{"compound": "C14H12Cl2Te2", "space_group": "R3", "method": "ML-DFT-r2SCAN", "high-frequency dielectric constant ε_∞ (r2SCAN)": 3.45}
{"compound": "AgVF6", "space_group": "P-31c", "method": "ML-DFT-r2SCAN", "electronic contribution to the dielectric constant": 4.18}
{"compound": "Mg2ZnAsN", "space_group": "P21/m", "method": "ML-DFT-r2SCAN", "electronic contribution to the dielectric constant": 8.8}
{"compound": "BeAl4V2CuO12", "space_group": "P21/c", "method": "ML-HSE06, on the structure from r2SCAN+U", "electronic contribution to the dielectric constant": 4.23}
{"compound": "ScTaVO6", "space_group": "Pm", "method": "ML-DFT-HSE06", "electronic contribution to the dielectric constant": 4.99}
{"compound": "Ga4GeCO10", "space_group": "P212121", "method": "ML-DFT-HSE06", "electronic contribution to the dielectric constant": 3.36}
{"compound": "Ba4Sr2Si3Te6S6", "space_group": "P21/m", "method": "ML-r2SCAN and r2SCAN+rVV10", "electronic contribution to the dielectric constant": 5.65}
{"compound": "Ra(OH)Cl·2H2O", "space_group": "P4/nmm", "method": "ML-DFT-r2SCAN", "electronic contribution to the dielectric constant": 2.63}
{"compound": "Zn4O2NF", "space_group": "I-4", "method": "ML-DFT-HSE06", "electronic contribution to the dielectric constant": 3.87}
{"compound": "TiHfNOF9", "space_group": "P213", "method": "ML-DFT-r2SCAN", "high-frequency dielectric constant ε_∞ (r2SCAN)": 2.32}
{"compound": "TiTaN3", "space_group": "Pa-3", "method": "ML-DFT-HSE06", "electronic contribution to the dielectric constant": 12.8}
{"compound": "HgI2", "space_group": "C2/m", "method": "ML-r2SCAN+U+rVV10 and HSE06", "electronic contribution to the dielectric constant": 5.34}
{"compound": "HoMnGaO5", "space_group": "Pm", "method": "ML-DFT-r2SCAN", "high-frequency dielectric constant ε_∞ (r2SCAN)": 5.26}
{"compound": "BaSbO2I", "space_group": "I4mm", "method": "ML-DFT-r2SCAN", "high-frequency dielectric constant ε_∞ (r2SCAN)": 4.84}
{"compound": "OsInGa2", "space_group": "P42nm", "method": "ML-DFT-HSE06", "electronic contribution to the dielectric constant": 16.5}
{"compound": "CaSe", "space_group": "P-43m", "method": "ML-DFT-r2SCAN", "high-frequency dielectric constant ε_∞ (r2SCAN)": 3.69}
{"compound": "LaRhIrO6", "space_group": "P312", "method": "ML-DFT-HSE06", "electronic contribution to the dielectric constant": 8.6}
{"compound": "Na2CuTiO4", "space_group": "P-1", "method": "ML-HSE06, on the structure from r2SCAN", "electronic contribution to the dielectric constant": 4.00}
{"compound": "erbium iron garnet (Er3Fe5O12)", "method": "ML-PBE0", "electronic contribution to the dielectric constant": 4.66}
{"compound": "PaCd3AsBr7", "space_group": "P41", "method": "ML-DFT-HSE06", "electronic contribution to the dielectric constant": 4.40}
{"compound": "Sr3CaSn4O12", "space_group": "Pm", "method": "ML-DFT-HSE06", "electronic contribution to the dielectric constant": 3.78}
{"compound": "PdCO3", "space_group": "P-1", "method": "ML-DFT-r2SCAN", "high-frequency dielectric constant ε_∞ (r2SCAN)": 4.62}
{"compound": "ZrGa2O6", "space_group": "Cm", "method": "ML-DFT-r2SCAN", "electronic contribution to the dielectric constant": 3.73}
{"compound": "Mo2P2O7", "space_group": "C2/c", "method": "ML-DFT-r2SCAN", "high-frequency dielectric constant ε_∞ (r2SCAN)": 3.64}